| Crystal | Space group | Case | Method | Remark | Result |
|---|---|---|---|---|---|
| TbPO₄ (110)/Sr₂TiO₄ (001) | - | - | ML-r²SCAN+rVV10 with HSE06 band edges | 4f levels left out | valence offset (film less substrate) -1.66 eV |
| ZnTiO₃ (101̄4) deposited on Li₂S (111) | - | - | ML-r²SCAN+rVV10 | this method failed a lab check | work of separation 0.62 J/m² |
| c-BN (110) contacted by ZrCu₅ | - | - | ML-r2SCAN | - | interface energy 3.15 J/m² |
| Ca₄Mn₂Pd₅ | No. 10 | - | ML-r²SCAN+rVV10 | - | plasma frequency 3.01 eV |
| Pbcn W2C(010) on P-3m1 BaMg2As2(0001) | - | - | ML-r²SCAN+rVV10 with HSE06 band edges | this method failed a lab check | electron barrier 0.27 eV |
| BaZn2(PO4)2 | P21/c | Ba vacancy | ML-HSE06 | further charges may be stable | transition level above valence band (0/-1) 0.82 eV |
| BiScGe2O7 | Imma | neutral O vacancy, O-rich | ML-r2SCAN | - | formation energy 4.11 eV |
| Zr₃SiO₈ | No. 121 | H interstitial, growth conditions most conducive to defect formation | ML-r²SCAN with HSE06 band edges | further charges may be stable | formation energy with Fermi level in mid gap 1.08 eV |
| a-Si₂₂P₁₄.₁O₃₃.₂N₃₀.₇ | - | - | ML-r²SCAN+rVV10 | a learned potential made the glass | density 2.78 g/cm³ |
| Fd-3m TiW(100) [bcc (100)] on P3121 AlAsO4(01-12) | - | - | ML-r²SCAN+rVV10 | this method failed a lab check | work of separation 3.50 J/m² |
| Zn₂Si₂As₃P | No. 5 | In substituting for Si, growth conditions most conducive to defect formation | ML-r²SCAN with HSE06 band edges | further charges may be stable | formation energy with Fermi level in mid gap 0.16 eV |
| YSb₃S₆ | No. 7 | neutral vacancy on the Y sublattice, Y-rich regime | ML-r²SCAN+rVV10 | - | formation energy 7.70 eV |